Neural-network predictions for materials that may not exist.

Ca-La-Mg compound CaLaMg17 [R3m] by ML-r²SCAN => mean acoustic wave velocity 4.02 km/s
Pd-Tl compound Pd3Tl [P63/mmc] by ML-r²SCAN => mean acoustic wave velocity 1.87 km/s
Ba-Al compound Ba8Al [I4/mmm] by ML-r²SCAN => mean acoustic wave velocity 1.44 km/s
Ru3ScIn4 [Pmmm] by ML-r²SCAN => mean acoustic wave velocity 2.90 km/s